A substitutional Mg impurity at the Y site in B3O6Y (space group Ibam) was studied in ML-DD-RSH-CAM (remark: further charges may be stable), where its acceptor ionization energy (0/−) equals 2.34 eV. Within ML-r2SCAN, LaS4Y (space group Cm) (remark: without LO-TO splitting) is found to have a maximum zone-center phonon frequency (no LO-TO splitting) of 453 cm⁻¹. Within ML-r2SCAN, a (1 0 0)-oriented Ba3Ge3Y2 surface (space group Pnma) is found to have an electron work function of 2.16 eV. Within ML-r2SCAN, CrMn4Se5 (space group Cm) is found to have a B0 of 46.2 GPa. Within ML-r²SCAN+rVV10 with HSE06 band edges, P6/mmm LaGa2(10-12) on Fm-3m MgO(100) (remark: this method failed a lab check) is found to have a ΦBn of 2.40 eV. MgPtSm (space group P-62m) was studied in ML-r2SCAN, where its bare plasma frequency ωpl equals 3.38 eV. amorphous Si28La25Fe25Ge22 oxide was studied in ML-r2SCAN (remark: a learned potential made the glass), where its static dielectric constant equals 11.9. a (0 0 1)-oriented HfN2SeTh surface (space group P21/m) was studied in ML-r2SCAN, where its ionization energy equals 6.14 eV.